Learned estimates of DFT results (not simulated directly):

| crystal | symmetry | system | functional | electron work function [eV] |
|---|---|---|---|---|
| (001)-oriented NiAu surface | Imma, #74 | - | ML-DFT (r2SCAN) | 4.98 |
| MnRhIrGa | F-43m | (110) surface | ML-r2SCAN+rVV10 | 4.88 |